This document contains no calculations or measurements, only machine-learned estimates of what each named method would give. Some random noise has been added.

For a system consisting of a defect pair of In incorporated on the Ge sublattice and Na incorporated on the Si sublattice in zinc-blende SiGe (long-range-ordered alloy), the surrogate HSE06 association energy (neutral defects, > 0 is attractive) is 1.2 eV.
Using surrogate HSE06, we find that the incremental interstitial binding energy for a vacant site bordered by one Al in substitutional positions in diamond cubic Si (Fd-3m) after capturing the H_i defect (remark: all defects neutral) is about 2.2 eV.
For a vacancy whose nearest neighbours include two As and one S in Ge, the total complex binding energy (summed formation energies of the neutral constituents minus that of the neutral cluster) expected from surrogate HSE06 is 5.8 eV.
The short answer is that the surrogate HSE06 binding energy (positive if they attract) (between neutral defects) for a Ga-for-Si substitution complexed with interstitial vanadium in zinc-blende Si0.5Ge0.5 (alloy in an ordered configuration) is about 1.56 eV.
If surrogate HSE06 is used for the Ga3V complex in silicon-I after capturing one nitrogen atom in an interstitial position, the resulting attachment energy (one extra neutral interstitial joining a neutral cluster, positive if bound) is about 4.7 eV.
For a nearest-neighbor Ca_Ge–F_i pair in zincblende SiGe (ordered mixed crystal), the surrogate HSE06 binding energy E_b (positive if bound) for neutral pair from neutral constituents is 2.0 eV.
The value we adopt for the surrogate HSE06 cumulative binding energy of the vacancy-centred Bi2Sn2V cluster in diamond-cubic germanium (Fd3̄m) (remark: all defects neutral) is about 3.9 eV.
The surrogate HSE06 functional places the full dissociation energy (cost of separating the cluster into a vacancy and individual dopants, all neutral) for the vacancy-dopant cluster ZnAl2V in Si at 4.5 eV.
Method: surrogate HSE06; property: binding energy (positive if they attract) (between neutral defects); structure: a P substitutional next to a W substitutional in Si (silicon); value: 1.5 eV.
